MgSi4C4O (R3m)
functional: ML-r²SCAN+U and HSE06
static relative permittivity: 9.7

orthorhombic P3 Pa1 Sr2(013) (#71), from the bulk band edges
functional: ML-HSE06
ionization potential: 3.98 eV

amorphous tungsten-platinum-phosphorus (66 at.% W, 10 at.% Pt and 24 at.% P)
functional: ML-r2SCAN
remark: a learned potential made the glass
mass density ρm: 15.86 g/cm^3

tetragonal B1 Cl1 H4 Na2 (#88)
functional: ML-HSE06
high-frequency dielectric constant: 2.43

rhombohedral In2 Mo3 O12 (#148)
functional: ML-r²SCAN+U
B0: 23.3 GPa

monoclinic Ca1 Np1 Rb2 Se4 (#10)
functional: ML-HSE06
estimated energy band gap: 1.98 eV

monoclinic Ca₂Zn(SO₄)₂·2H₂O(100) (#14), from the bulk band edges
functional: ML-r2SCAN
ionization potential: 7.32 eV

hexagonal Ni2 Zn1(0001) (#194)
functional: an ML model of the study of adsorption in HSE06 (starting from r²SCAN's structures)
adsorption energy E_ads of Cl at the HSE06 level: -1.23 eV

tetragonal Ac1 Cd2 Ga2 (#139)
functional: ML-r2SCAN
formation energy per atom: -0.49 eV atom⁻¹

ScSe(100) on GeS(100)
functional: ML-r²SCAN+rVV10 with HSE06 band edges
remark: this method failed a lab check
electron barrier height: 0.29 eV

orthorhombic Al1 F1 Se1(311) (#70)
functional: ML-PBEsol
surface formation energy: 0.42 J m-2

amorphous Si₂₂.₅La₁₂.₄Sr₃.₉O₄₉N₁₂.₃
functional: ML-r2SCAN
remark: a learned potential made the glass
estimated electronic gap counting tail states: 3.50 eV

Nb₃Co on a-HfO₂, with 4.5 interfacial O atoms per nm²
functional: ML-r2SCAN
remark: a learned potential made the glass
work of separation W_sep without relaxation: 3.27 J m-2

hexagonal Al1 Au1 Sc1 (#189), V_Al⁰ defect, Al-rich
functional: ML-r2SCAN
E_form: 2.07 eV

orthorhombic Au1 Hf1 Si1 (#62)
functional: ML-r²SCAN, quasi-harmonic to first order
average linear CTE at 300 K (r2SCAN): 10.2 ppm/K

La2MnAl3 (R-3m), (01-11) surface
functional: ML-r2SCAN
surface formation energy: 1.14 J m-2